Predictions of a model fitted to DFT for known or invented materials.

[ML-RPBE] Sr2PdPt(0001) [#160]: N adsorption energy (RPBE) = 0.92 eV